# Predictions of a model fitted to DFT

Q: What does ML-HSEsol give for Ge2Te3 (space group C2, monoclinic) (remark: without LO-TO splitting)?
A: The top zone-centre optical mode is 272 cm⁻¹.

Task: estimate the ML-HSE06 hybrid DFT result for SrMg2Al6O12 (space group P-6) (remark: without LO-TO splitting).
Answer: top zone-centre optical mode 856 cm⁻¹

Q: What does ML-r2SCAN meta-GGA give for Mg3Zn21Ru8 (space group Pm-3m) (remark: without LO-TO splitting)?
A: The top zone-centre optical mode is 288 cm⁻¹.

Task: estimate the ML-r2SCAN meta-GGA result for Ba2HPO4·2H2O (space group P21/c, monoclinic) (remark: without LO-TO splitting).
Answer: top zone-centre optical mode 3386 cm⁻¹

Q: What does ML-r2SCAN+rVV10 give for N2Te3 (space group P212121) (remark: without LO-TO splitting)?
A: The top zone-centre optical mode is 1809 cm⁻¹.

Q: What does ML-r2SCAN meta-GGA give for BiYScPO7 (space group Imma) (remark: without LO-TO splitting)?
A: The top zone-centre optical mode is 939 cm⁻¹.

Q: What does ML-r2SCAN meta-GGA give for Mg3Er2Cu2SnO10 (space group C2/m, monoclinic) (remark: without LO-TO splitting)?
A: The top zone-centre optical mode is 666 cm⁻¹.

Task: estimate the ML-r2SCAN meta-GGA result for La(SO4)(OH) (space group P21/c) (remark: without LO-TO splitting).
Answer: top zone-centre optical mode 3702 cm⁻¹

Q: What does ML-r2SCAN meta-GGA give for Sc2S3 (space group P-3m1, trigonal) (remark: without LO-TO splitting)?
A: The top zone-centre optical mode is 350 cm⁻¹.

Q: What does ML-r2SCAN meta-GGA give for Fe2Ag2Bi2WO9 (space group P-1, triclinic) (remark: without LO-TO splitting)?
A: The top zone-centre optical mode is 751 cm⁻¹.

Task: estimate the ML-r2SCANh result for Pb2BiVO6 (space group Cmc21, orthorhombic) (remark: without LO-TO splitting).
Answer: top zone-centre optical mode 869 cm⁻¹

Task: estimate the ML-r2SCAN meta-GGA result for LaMg2MnN4 (space group Pmn21, orthorhombic) (remark: without LO-TO splitting).
Answer: top zone-centre optical mode 780 cm⁻¹

Task: estimate the ML-r2SCAN+rVV10 result for Sb2S5 (space group C2/m, monoclinic) (remark: without LO-TO splitting).
Answer: top zone-centre optical mode 451 cm⁻¹

Task: estimate the ML-r2SCAN+rVV10 result for C28H16Cu2FeN12 (space group P-1, triclinic) (remark: without LO-TO splitting).
Answer: top zone-centre optical mode 3258 cm⁻¹

Q: What does ML-HSEsol give for ZnSnP2 (space group I-42d, tetragonal) (remark: without LO-TO splitting)?
A: The top zone-centre optical mode is 370 cm⁻¹.

Task: estimate the ML-r2SCAN+rVV10 result for SrBaS2 (space group R-3m) (remark: without LO-TO splitting).
Answer: top zone-centre optical mode 238 cm⁻¹

Task: estimate the ML-r2SCAN meta-GGA result for LaSc2Ni (space group Cmcm) (remark: without LO-TO splitting).
Answer: top zone-centre optical mode 204 cm⁻¹

Q: What does ML-r2SCAN+U give for Cs2MnBr6 (space group P-3m1, trigonal) (remark: without LO-TO splitting)?
A: The top zone-centre optical mode is 248 cm⁻¹.

Task: estimate the ML-r2SCAN meta-GGA result for Na3In3RhO8 (space group R-3m, rhombohedral) (remark: without LO-TO splitting).
Answer: top zone-centre optical mode 559 cm⁻¹

Q: What does ML-r2SCAN+rVV10 give for Si6HgB3As5 (space group Pm, monoclinic) (remark: without LO-TO splitting)?
A: The top zone-centre optical mode is 753 cm⁻¹.

Q: What does ML-HSE06 hybrid DFT give for U2V2O11 (space group P21/c) (remark: without LO-TO splitting)?
A: The top zone-centre optical mode is 1065 cm⁻¹.

Q: What does ML-r2SCAN meta-GGA give for Nd3GdAl4O12 (space group Pm) (remark: without LO-TO splitting)?
A: The top zone-centre optical mode is 749 cm⁻¹.

Q: What does ML-r2SCAN+rVV10 give for La9In5Se21 (space group P1, triclinic) (remark: without LO-TO splitting)?
A: The top zone-centre optical mode is 234 cm⁻¹.

Q: What does ML-r2SCAN meta-GGA give for γ-AlO(OH) (space group Cmc21, orthorhombic) (remark: without LO-TO splitting)?
A: The top zone-centre optical mode is 3389 cm⁻¹.

Q: What does ML-r2SCAN+rVV10 give for Zn3Sb2 (space group P-3m1, trigonal) (remark: without LO-TO splitting)?
A: The top zone-centre optical mode is 194 cm⁻¹.

Q: What does ML-r2SCAN meta-GGA give for Al2GeSe4 (space group P-3m1, trigonal) (remark: without LO-TO splitting)?
A: The top zone-centre optical mode is 431 cm⁻¹.

Q: What does ML-r2SCAN meta-GGA give for Y3Cr2Co2PIr3C (space group P63mc, hexagonal) (remark: without LO-TO splitting)?
A: The top zone-centre optical mode is 743 cm⁻¹.

Q: What does ML-r2SCAN meta-GGA give for ZnRhSn (space group P-62c, hexagonal) (remark: without LO-TO splitting)?
A: The top zone-centre optical mode is 229 cm⁻¹.

Task: estimate the ML-r2SCAN meta-GGA result for Rb2Y2Al2OS6 (space group P-31m, trigonal) (remark: without LO-TO splitting).
Answer: top zone-centre optical mode 671 cm⁻¹

Task: estimate the ML-r2SCAN meta-GGA result for Mg4B6O12Te (space group I-43m, cubic) (remark: without LO-TO splitting).
Answer: top zone-centre optical mode 1106 cm⁻¹

Task: estimate the ML-r2SCANh result for YGaSe2 (space group R-3m) (remark: without LO-TO splitting).
Answer: top zone-centre optical mode 203 cm⁻¹

Q: What does ML-r2SCAN meta-GGA give for CeZr2N4 (space group C2/m, monoclinic) (remark: without LO-TO splitting)?
A: The top zone-centre optical mode is 682 cm⁻¹.